Please note that all values here are machine-learned estimates of the indicated method's results, not actual calculations or measurements. Some random noise has been added.

If you need the neutral binding energy (referenced to the two isolated neutral defects, positive if pairing is favoured) for Si on the O sublattice adjacent to the Cl interstitial in anatase TiO2, ML-estimated HSE06 gives 2.8 eV.
For a system consisting of SrTiO3 containing interstitial Ta and the F_O substitutional defect as nearest neighbours, the ML-estimated HSE06 binding energy (separated minus paired, all defects neutral) is 0.2 eV.
According to ML-estimated HSE06, the neutral-pair binding energy (positive when the pair is more stable than its separate neutral parts) for Co on the Ga sublattice and the B_i defect side by side in crystalline InGaZnO4, with Ga and Zn ordered in rows equals 1.6 eV.
The entry for interstitial B with interstitial Ti as its nearest neighbour in Si2N2O records the ML-estimated HSE06 pairing energy (isolated neutral defects minus neutral pair, positive if bound) as 3.09 eV.
The ML-estimated HSE06 prediction for the defect binding energy (pair and separate parts all uncharged, positive means bound) of the P_O substitutional defect and the Li_i defect on neighbouring sites in GeO2 (P3121) is 2.34 eV.
What does ML-estimated HSE06 give for the binding energy (separated minus paired, all defects neutral) of the nearest-neighbour pair of a single B atom replacing Te and the V_Mo defect in monolayer MoTe2? 0.7 eV.
The ML-estimated HSE06 result for the binding energy (energy released when two neutral defects form a neutral pair) of the first-neighbour pair formed by one Cl atom in place of a host F atom and a single Al interstitial in CaF2 (Fm-3m) is -0.3 eV.
Note on the first-neighbour pair formed by Sn substituting for La and the Cl interstitial in La2O3: pair dissociation energy (energy needed to split the neutral pair into isolated neutral defects) with ML-estimated HSE06 is 3.3 eV.
For one Pd atom in place of a host B atom and an interstitial Cu atom side by side in zinc-blende BAs, the binding energy (neutral pair relative to its separate neutral parts, positive if bound) at the ML-estimated HSE06 level of theory is 1.4 eV.
